Within ML-r²SCAN+rVV10, a film of Pd3S(111) on KLaO2(0001) is found to have a potential step due to the interface dipole of 3.15 eV. Within ML-r²SCAN+rVV10, a film of Bi2Se3(0001) on AlInAs2(100) [zincblende (110)] is found to have a potential step due to the interface dipole of -0.05 eV. a film of AcH2(111) on ZnF2(100) was studied in ML-r²SCAN+rVV10, where its potential step due to the interface dipole equals -2.26 eV. Within ML-r²SCAN+rVV10, a film of TiAl(001) on InGaSb2(100) [zincblende (110)] is found to have a potential step due to the interface dipole of 0.40 eV. R-3m RbNdO2(0001) on Fm-3m PbSe(110) was studied in ML-r²SCAN+rVV10, where its potential step due to the interface dipole equals -2.08 eV. Within ML-r²SCAN+rVV10, a film of PtSn(10-11) on SrSi6N8(110) is found to have a potential step due to the interface dipole of 0.10 eV. a film of PbSe(110) on MgF2(110) was studied in ML-r²SCAN+rVV10, where its potential step due to the interface dipole equals -0.50 eV. Within ML-r²SCAN+rVV10, P-6m2 MoC(11-20) on I4/mmm Ca4As2O(001) is found to have a potential step due to the interface dipole of 1.73 eV. a film of RbTmO2(0001) on 4H SiC(0001)A was studied in ML-r²SCAN+rVV10, where its potential step due to the interface dipole equals -2.58 eV. a film of PbCl2(001) on Ge3N4(10-10) was studied in ML-r²SCAN+rVV10, where its potential step due to the interface dipole equals -0.32 eV. Within ML-r²SCAN+rVV10, a film of SrMg(100) on HfSiO4(100) is found to have a potential step due to the interface dipole of -0.23 eV. a film of tetragonal PbTiO3(100) on InN(10-10) was studied in ML-r²SCAN+rVV10, where its potential step due to the interface dipole equals 0.00 eV. a film of BaNiF6(10-10) on Si(111) was studied in ML-r²SCAN+rVV10, where its potential step due to the interface dipole equals 2.44 eV. a film of NaErS2(10-14) on AlP(100) was studied in ML-r²SCAN+rVV10, where its potential step due to the interface dipole equals -1.57 eV. a film of LaAsTe(100) on BaSnO3(110) was studied in ML-r²SCAN+rVV10, where its potential step due to the interface dipole equals -1.73 eV. a film of Ge2As2Te5(0001) on monoclinic HfZrO4(001) [ferroelectric hafnia (100)] was studied in ML-r²SCAN+rVV10, where its potential step due to the interface dipole equals -0.40 eV. P4/mmm TiAl(101) on P-3m1 ZrSe2(0001), fit 2 was studied in ML-r²SCAN+rVV10, where its potential step due to the interface dipole equals -0.73 eV. Within ML-r²SCAN+rVV10, a film of Au(110) on Li2Te(110) is found to have a potential step due to the interface dipole of 1.11 eV. Within ML-r²SCAN+rVV10, Fm-3m PbS(100) on Cmc21 Gd3GaO6(110) is found to have a potential step due to the interface dipole of 0.79 eV. Cmcm BaPdS2(010) on F-43m InSb(100) was studied in ML-r²SCAN+rVV10, where its potential step due to the interface dipole equals -1.30 eV. Within ML-r²SCAN+rVV10, a film of V3Sn(111) on KLaO2(0001) is found to have a potential step due to the interface dipole of 2.60 eV. Fm-3m Pt(100) on P-3m1 BaMg2P2(10-11) was studied in ML-r²SCAN+rVV10, where its potential step due to the interface dipole equals 3.04 eV. a film of MoO3(100) on Cu2O(111) was studied in ML-r²SCAN+rVV10, where its potential step due to the interface dipole equals 1.77 eV. a film of c-BN(110) on KrF2(101) was studied in ML-r²SCAN+rVV10, where its potential step due to the interface dipole equals -0.79 eV.